Estimated by a model fitted to DFT

Crystal; Space group; Case; Theory; Remark; Result
sinoite (Si2N2O); -; extra N atom between lattice sites and the O monovacancy on neighbouring sites; ML-estimated HSE06; shallow levels aren't counted; transition level above valence band (0/-1) 2.94 eV
3C-SiC; -; nearest-neighbor pair of substitutional Mg on the C sublattice and substitutional F on the C sublattice; estimated HSE06; -; Fermi-level-dependent binding energy at the valence band's top -0.04 eV
α-Al2O3; -; Nb_Al-P_Al pair; ML-estimated HSE06; shallow levels aren't counted; ε(-3/-4) measured down from the conduction band edge 0.64 eV
Ga2O3; C2/m; Mo migration by the interstitial mechanism, β-phase, charge +3; estimated HSE06; -; diffusion barrier 1.44 eV
HfO2; Pca21; nearest-neighbor pair of substitutional tungsten on the hafnium sublattice and titanium replacing a hafnium atom; ML-predicted HSE06; -; Fermi-level-dependent binding energy at the host's own trapped hole's level -0.02 eV
ZrO2; -; Si on the Zr site paired with a Zr vacancy, q = -4, tetragonal; surrogate r2SCAN; -; energy barrier for diffusion (excluding formation) 3.36 eV
bixbyite In2O3; -; Ca_In-Hf_In pair; ML-estimated HSE06; -; association energy for Ca_In(0) + Hf_In(+1) → Ca_In–Hf_In(+1) 0.25 eV
silicon; -; In interstitial with charge 0; surrogate r2SCAN; -; migration energy 1.24 eV